# Properties predicted by machine learning for real and hypothetical materials (not first-principles results)

Calculations on the (110) surface of Al8In21Ni3Pd21Rh8Au3 in P4mm with ML-r2SCAN meta-GGA yield a work function Φ of 4.63 eV.
With ML-r2SCAN meta-GGA, we obtain for the (10-11) surface of BaRh2 in P63/mmc a work function Φ of 2.25 eV.
With ML-r2SCAN meta-GGA, we obtain for the (10-1) surface of Ti7Si7As2Ru14Pt in C2/c a work function Φ of 4.27 eV.
With ML-r2SCAN meta-GGA, we obtain for a Ta3AlGe2(20-21) slab in P6/mmm, hexagonal a work function Φ of 4.27 eV.